Surrogate-model predictions

Compound, Space group, System, Functional, Remark, Result
HfO2, P21/c, "interstitial N diffusion, monoclinic, charge -1", ML-r2SCAN, -, energy barrier for diffusion (excluding formation) 1.88 eV
quartz (SiO2), P3221, Mg_Si-Na_Si pair, estimated HSE06, -, energy released by the reaction Mg_Si(0) + Na_Si(+1) → Mg_Si–Na_Si(+1) 4.1 eV
Ga2O3, C2/m, "Sb atom at an interstitial site, q = +1, β-phase", surrogate r2SCAN, -, rate-limiting migration barrier 0.56 eV
monoclinic ZrO2, P21/c, interstitial N directly beside substitutional Y on the Zr site, ML-estimated HSE06, -, pair binding energy at total charge -3 -0.21 eV
CdTe, F-43m, "Mo migration by the interstitial mechanism, zinc-blende, charge +3", ML-predicted HSE06, -, migration barrier 1.25 eV
diamond, -, Sb interstitial in charge state -1, ML-estimated r2SCAN, -, migration barrier 5.9 eV
silicon, -, Ag on Si's site next to interstitial C, estimated HSE06, -, "complex binding energy, Ag_Si(-1) + C_i(0) → Ag_Si–C_i(-1) 1.6 eV"
wurtzite AlN, P63mc, one B atom in place of a host Al atom and La at a site normally held by Al side by side, ML-estimated HSE06, shallow levels aren't counted, 0/-1 ionization level above the VBM 5.51 eV
hexagonal GaN, -, single Be interstitial in the first coordination shell of Be at an interstitial site, surrogate HSE06, -, binding energy associated with Be_i(+2) + Be_i(+2) + 3 e⁻ → Be_i–Be_i(+1) -0.05 eV
rhombohedral perovskite LaAlO3, -, interstitial N atom and substitutional Li on the Al site side by side, estimated HSE06, -, energy gain upon Li_Al(+1) + N_i(+3) → Li_Al–N_i(+4) 1.47 eV
α-Al2O3, R-3c, 1NN complex of the C_i defect with the Sn_Al substitutional defect, ML-HSE06, -, binding energy of the complex formed via Sn_Al(+1) + C_i(+1) → Sn_Al–C_i(+2) -0.24 eV
3C-SiC, -, Sb on the C sublattice adjacent to an interstitial Mn atom, ML-estimated HSE06, -, binding energy with pair and constituents neutral 0.15 eV
rock-salt MgO, -, complex of Te at an O site and Ti on the Mg site, estimated HSE06, shallow levels aren't counted, ε(+1/0) above the valence band maximum 4.89 eV
cuprite (Cu2O), -, nearest-neighbor pair of interstitial O and In replacing a Cu atom, ML-predicted HSE06, -, complex binding energy for total charge +1 0.05 eV
InGaZnO4, P2/m, "Te_i [+2], ordered crystalline", ML-predicted HSE06, -, hopping barrier for long-range diffusion 1.2 eV
hafnon (HfSiO4), -, Sr on Hf's site next to Ti on Hf's site, ML-estimated HSE06, shallow levels aren't counted, +1/0 thermodynamic level below the CBM 6.93 eV
alpha-quartz GeO2, -, Nb on Ge's site next to interstitial H, ML-HSE06, -, pair binding energy at total charge +2 -0.56 eV
BeO, P63mc, "C migration by the interstitial mechanism, wurtzite, charge 0", ML-predicted r2SCAN, -, diffusion barrier 2.07 eV
bulk hexagonal BN, -, Hf_B substitutional defect and a vacant N site side by side, surrogate HSE06, shallow levels aren't counted, thermodynamic charge transition level (+1/0) from the valence band 2.53 eV
HfZrO4, Pc, "N in interstitial configuration with charge +5, ordered ferroelectric", ML-r2SCAN, -, activation energy for migration 1.15 eV
aluminum arsenide (AlAs), F-43m, "interstitial vanadium diffusion, zinc-blende, q = +3", ML-estimated r2SCAN meta-GGA, -, migration barrier 1.5 eV
"zircon, ZrSiO4", -, +2 state of interstitial C atoms, ML-predicted r2SCAN, -, migration energy 1.75 eV
cubic Sc2O3, Ia-3, C_O-F_O pair, ML-estimated HSE06, -, charge-neutral pair binding energy 2.46 eV
zinc-blende GaAs, -, O at a site normally held by As as a nearest neighbour of the Na_i defect, surrogate HSE06, -, equilibrium binding energy at the conduction band's bottom 0.86 eV
zinc-blende InP, -, one C atom in place of a host P atom immediately neighbouring a single Cr interstitial, ML-HSE06, shallow levels aren't counted, (+1/0) level measured from the valence band maximum 0.83 eV
rutile SnO2, -, Mn on the Sn site next to Sr at a Sn site, estimated HSE06, -, fixed-charge binding energy (q = -2) 0.37 eV
sinoite (Si2N2O), -, one F atom in place of a host N atom as a nearest neighbour of substitutional O on the N site, ML-HSE06, -, association energy for F_N(0) + O_N(+1) → F_N–O_N(+1) 0.64 eV
hexagonal La2O3, -, nearest-neighbour configuration of a single C atom replacing La and Al occupying one La site, ML-HSE06, shallow levels aren't counted, location of ε(-1/-3) above the valence band edge 4.06 eV